orthorhombic Mo24Si7P in Pmn21 was studied in ML-r2SCAN meta-GGA, where its plasma frequency equals 3.85 eV. tetragonal InPdSr2 in P4/mmm was studied in ML-r2SCAN meta-GGA, where its plasma frequency equals 4.71 eV. Within ML-r2SCAN meta-GGA, orthorhombic Al3MoZr12 in Pmmm is found to have a plasma frequency of 2.52 eV. hexagonal Sn2Ta6YGe4 in P6/mmm was studied in ML-r2SCAN meta-GGA, where its plasma frequency equals 2.76 eV. Within ML-r2SCAN meta-GGA, hexagonal Cr47HfC48 in P-62m is found to have a plasma frequency of 2.36 eV. Within ML-r2SCAN meta-GGA, Ti3Cu4Al2 in P-3m1 is found to have a plasma frequency of 2.29 eV. Sc4Co3Ga16 in P4/mmm was studied in ML-r2SCAN meta-GGA, where its plasma frequency equals 2.80 eV. Within ML-r2SCAN meta-GGA, La2Pd5Zn in I4mm is found to have a plasma frequency of 2.71 eV. Within ML-r2SCAN meta-GGA, orthorhombic Ni3CoMg2 in Cmmm is found to have a plasma frequency of 4.72 eV. Within ML-r2SCAN meta-GGA, tetragonal FeAl3Ti3Zr6Si11 in I4mm is found to have a plasma frequency of 2.51 eV. tetragonal AuPt4Y5 in P4/mmm was studied in ML-r2SCAN meta-GGA, where its plasma frequency equals 6.05 eV. Within ML-r2SCAN meta-GGA, Ti3HfC2Al2 in R-3m is found to have a plasma frequency of 3.49 eV.